{"compound": "β-AlIn0.5Ga0.5O3/β-Al0.5In0.25Ga1.25O3 on β-Ga2O3(010)", "method": "an ML model of a dielectric-dependent hybrid+SOC", "remark": "this method failed a lab check", "valence band discontinuity ΔEv (positive if higher in β-AlIn₀.₅Ga₀.₅O₃) [eV]": -0.14}
{"compound": "BBiO3", "space_group": "Pnma", "system": "at 300 K", "method": "ML-DFT-r2SCAN", "lattice contribution to thermal conductivity in the isotopically pure limit [W/m-K]": 2.29}
{"compound": "Y₃RuSb₆", "space_group": "No. 57", "system": "neutral V_{Y}, Y-rich", "method": "ML-DFT-r2SCAN", "formation enthalpy [eV]": 4.07}
{"compound": "Ni(001) on CaTiO₃(100) (orthorhombic perovskite structure)", "method": "ML-r²SCAN+rVV10 with HSE06 band edges", "electron injection barrier [eV]": 0.25}
{"compound": "AcNbO₃", "space_group": "No. 221", "method": "ML-r²SCAN+U", "incompressibility [GPa]": 195}
{"compound": "monoclinic HfZrO₄(001) [ferroelectric hafnia (100)] on a rhombohedral GeTe(112̄0) substrate", "method": "ML-r²SCAN+rVV10", "remark": "this method failed a lab check", "ideal work of separation [J m-2]": 0.54}
{"compound": "Y₀.₅Bi₀.₅ScO₃/Sr₀.₅Ca₀.₅Zr₀.₅Ti₀.₅O₃ heterojunction on a (001) KTaO₃ substrate", "method": "an ML model of a dielectric-dependent hybrid+SOC", "remark": "this method failed a lab check", "conduction band discontinuity ΔEc (positive if higher in Sr₀.₅Ca₀.₅Zr₀.₅Ti₀.₅O₃) [eV]": -0.75}
{"compound": "amorphous (La₂O₃)₀.₇₇(ZrO₂)₀.₂₃", "method": "ML-r²SCAN with HSE06's shift", "remark": "a learned potential made the glass; this method failed a lab check", "estimated Tauc-plot optical bandgap [eV]": 4.97}
{"compound": "amorphous Fe₇₁Zr₁₈Nb₁₁", "method": "ML-DFT-r2SCAN", "remark": "a learned potential made the glass; the modulus is about 15% above a fully relaxed glass's", "modulus of elasticity [GPa]": 117}
{"compound": "amorphous Sb38Mg33Sc29 oxide", "method": "an ML model of a learned potential", "mass per unit volume [g/cm³]": 4.13}
{"compound": "LaZn(110) on a Ti₅Si₄(001) substrate", "method": "ML-r²SCAN+rVV10", "remark": "this method failed a lab check", "ideal work of separation [J m-2]": 2.67}
{"compound": "amorphous (Al₂O₃)₀.₂₆₂(ZnO)₀.₄₆₂(In₂O₃)₀.₁₆₉(Ga₂O₃)₀.₁₀₈", "method": "ML-DFT-r2SCAN", "remark": "a learned potential made the glass", "εs": 11.6}
{"compound": "amorphous (SiO₂)₀.₈₀₂(Sc₂O₃)₀.₁₅₆(Ta₂O₅)₀.₀₄₂", "method": "ML-DFT-HSE06", "remark": "a learned potential made the glass", "estimated E_gap (incl. tail states) [eV]": 5.50}
{"compound": "Y₄SnAsPt₁₈", "space_group": "No. 71", "method": "ML-DFT-r2SCAN", "E_f [eV/atom]": -0.80}
{"compound": "amorphous (SiO₂)₀.₇₆₇(Y₂O₃)₀.₁₁₁(SrO)₀.₁₂₂", "method": "ML-DFT-r2SCAN", "remark": "a learned potential made the glass", "form. energy [eV/atom]": -3.15}
{"compound": "Mo₃Te₄Se₂(001) surface", "space_group": "No. 15", "method": "ML-r²SCAN+rVV10", "ionization energy [eV]": 5.08}